1. Ir2VGa in P4/mmm: ML-DFT-r2SCAN Drude plasma frequency 4.98 eV